Surrogate-model predictions

At the ML-r²SCAN+rVV10 level, a film of ErAs(100) on PdAs2(110) shows an ideal work of separation of 1.2 J m⁻².